NaZnCoF6 (sodium zinc cobalt fluoride) in Cc, no. 9 was studied in ML-r²SCAN+U, where its estimated band-gap energy equals 2.12 eV.
Within ML-r²SCAN+U, K2MgSnO4 (potassium magnesium tin oxide) in I-4, no. 82 is found to have an estimated band-gap energy of 3.27 eV.
Within ML-r2SCAN meta-GGA, Pr2SnBi2Se8 (praseodymium tin bismuth selenide) in Cc, no. 9 (remark: 4f levels left out) is found to have an estimated band-gap energy of 1.18 eV.
Within ML-r2SCAN meta-GGA, Zr8Sc7Ta28NbC36 in I4/mmm, no. 139 is found to have an estimated band-gap energy of 0.00 eV.
Within ML-r2SCAN meta-GGA, LaCu3O6 (lanthanum copper oxide) in P31m, no. 157 is found to have an estimated band-gap energy of 0.66 eV.
Within ML-r2SCAN meta-GGA, ScPd6Si4 in P-6m2 is found to have an estimated band-gap energy of 0.00 eV.
Within ML-r2SCAN meta-GGA, La36TaAm5O72 (lanthanum tantalum americium oxide) in P-1, no. 2 is found to have an estimated band-gap energy of 0.60 eV.
Within ML-r2SCAN meta-GGA, intermetallic Rh4IrPt4 in I4/mmm, no. 139 is found to have an estimated band-gap energy of 0.00 eV.
C10H20Br2GeSe4 in P2/c was studied in ML-r²SCAN+rVV10, where its estimated band-gap energy equals 2.37 eV.
K2CaF4 (potassium calcium fluoride) in I4/mmm, no. 139 was studied in ML-r2SCAN meta-GGA, where its estimated band-gap energy equals 6.96 eV.
Rb2AgRhTe4 (rubidium silver rhodium telluride) in P4mm, no. 99 was studied in ML-r²SCAN+rVV10, where its estimated band-gap energy equals 0.00 eV.
Within ML-r²SCAN+U, La2NiOsH6 (lanthanum nickel osmium hydride) in R-3, no. 148 is found to have an estimated band-gap energy of 0.57 eV.